Estimates, from a fitted model

For each compound: ML-estimated heat conductivity [W/(m K)]; ML-estimated T_m [K]; ML-estimated modulus of rigidity [GPa]; ML-estimated Debye temperature Θ_D [K]
CaMgW2O8: 3.03 1600 49.5 383
CaRe₃GeAs₈P: 2.52 1500 69 341
Rb10Tb3Pb2Br23: 0.326 890 6.9 127
Sn₃NiP₄: 15.4 890 40.3 312
NiTi₂O₅: 3.89 1900 79 614
HfCoAs (F4̄3m): 10.3 2000 94 369
NbCu₃Se₀.₃S₃.₇: 3.19 1400 25.8 289
MnSi₂: 10.3 1500 119 729